Q: What does an ML model of the study of adsorption in HSE06 (starting from r2SCAN's structures) give for a (01-12) slab of rhombohedral RhIr [R-3m, #166]?
A: The HSE06 adsorption energy of CO is -2.1 eV.

Task: estimate the ML model of the study of adsorption in HSE06 (starting from r2SCAN's structures) result for a (310) slab of tetragonal C$_{12}$H$_{36}$Br$_2$P$_4$Tc [I-42m, #121].
Answer: E$_{ads}$(H) from HSE06 -0.1 eV

Q: What does ML-r2SCAN give for a (0001) slab of rhombohedral RhTeS$_2$ [R-3m, #166]?
A: The E$_{ads}$(H) from r2SCAN is -0.1 eV.

Task: estimate the ML-RPBE result for a (110) slab of tetragonal CaCo$_2$PdPt$_9$Sn$_3$ [P4/mmm, #123].
Answer: DFT-RPBE OH adsorption energy -0.1 eV

Q: What does ML-r2SCAN give for a (100) slab of orthorhombic CuAsTe [Pnma, #62]?
A: The E$_{ads}$(O) from r2SCAN is 1.4 eV.

Q: What does an ML model of the study of adsorption in HSE06 (starting from r2SCAN+rVV10's structures) give for a (001) slab of monoclinic As$_2$TeSe$_2$ [C2/m, #12]?
A: The HSE06 adsorption energy of CO is 0.0 eV.

Task: estimate the ML-r2SCAN result for a (10-10) slab of trigonal Mn$_3$Ir$_4$Rh$_4$ [P-31m, #162].
Answer: E$_{ads}$(O) from r2SCAN -0.4 eV

Task: estimate the ML model of the study of adsorption in HSE06+D4 (starting from r2SCAN's structures) result for the (101) surface of SrCoGe [Pnma].
Answer: ΔE$_{ads}$ of H (HSE06-D4) -0.8 eV

Task: estimate the ML model of the study of adsorption in HSE06 (starting from r2SCAN's structures) result for a (201) slab of tetragonal Au$_3$Si$_2$ [P4/mbm, #127].
Answer: HSE06 adsorption energy of COOH -0.9 eV

Task: estimate the ML model of the study of adsorption in HSE06 (starting from r2SCAN's structures) result for a (301) slab of tetragonal PbTiO$_4$ [I4$_1$/a, #88].
Answer: E$_{ads}$(H) from HSE06 -2.0 eV

Q: What does an ML model of the study of adsorption in HSE06 (starting from r2SCAN's structures) give for a (102) slab of monoclinic AcWO$_4$Cl [P2$_1$/c, #14]?
A: The HSE06 adsorption energy of CO is -0.2 eV.

Q: What does ML-r2SCAN give for the (001) surface of Mn5RuSi [P4/mmm]?
A: The E$_{ads}$(H) from r2SCAN is -0.5 eV.

Task: estimate the ML-BEEF-vdW, on RPBE's structures result for a (100) slab of tetragonal Zr$_4$Co$_4$Si$_7$ [I4/mmm, #139].
Answer: energy of adsorption E$_{ad}$ of hydrogen at the BEEF-vdW level -1.0 eV

Task: estimate the ML model of the study of adsorption in HSE06 (starting from r2SCAN's structures) result for a (210) slab of tetragonal RhAu$_6$Ba$_2$ [P4$_2$/mnm, #136].
Answer: E$_{ads}$(H) from HSE06 -0.6 eV

Q: What does ML-RPBE give for TmRh3Co (1 0 0) [Pm-3m]?
A: The RPBE-calculated hydrogen adsorption energy ΔE_H* is -0.6 eV.

Q: What does ML-r2SCAN give for a (210) slab of orthorhombic CaLuMgFeSb$_2$O$_8$ [Pmn2$_1$, #31]?
A: The E$_{ads}$(N) from r2SCAN is 1.6 eV.